Learned estimates of DFT results for real and hypothetical materials

Q: What does ML-r2SCAN+rVV10 give for BeTe₃Zn₂ (001) (Imm2)?
A: The ionization energy is 5.3 eV.